ML estimates for known or invented materials

With ML-r2SCAN, we obtain for YNbF8 in P21/m, #11 a spacing of the two lowest CBs of 0.02 eV.
Calculations on BaY2Sn4WN10 in P1, #1 with ML-r²SCAN shifted to the HSE06 gap yield an Abbe number of 13.2.
With ML-r²SCAN+rVV10, we obtain for AlF3(11-20) [R-3c] covered by TaC(100) [Fm-3m] a minimum interfacial distance of 2.20 angstrom.
Calculations on ZrBr2Cl6 in C2/c with ML-r²SCAN+rVV10 yield a DOS effective mass md* of the conduction band of 7.0 m_e.